Surrogate-model predictions for real and hypothetical materials (not calculations):

formula; space group; theory; speed of sound (transverse waves) [km/s]
Sc4Cu3Al; #123; ML-r²SCAN; 3.1
Eu3WF10; #63; ML-r²SCAN; 2.1
Y2Ni3PtAg2; #156; ML-r²SCAN; 2.1
Mg2NiWO6; #3; ML-r2SCAN+U; 3.6
Ca3Mg2Ni2; #189; ML-r²SCAN; 2.6
NdMn2O4Cl; P4/mmm; ML-r²SCAN; 3.1
AgCd2AlSe4; #121; ML-r²SCAN; 1.7
Th2Mg2ScNi9Au; P3m1; ML-r²SCAN; 2.4
NiTiTeO6; #163; ML-r2SCAN+U; 3.6
La8Ru2Rh3; #12; ML-r²SCAN; 1.5
Ba2Ag5Ga3; #115; ML-r²SCAN; 1.5
ScIn2FeO8; #5; ML-r2SCAN+U; 3.2
BaLa6Mg; #12; ML-r²SCAN; 1.5
MnAs4; #12; ML-r²SCAN; 2.4
Pd16H14CdN4O2S2; #14; ML-r2SCAN+rVV10; 1.9
Cs3Ba4Sr4In4N5; #71; ML-r²SCAN; 1.8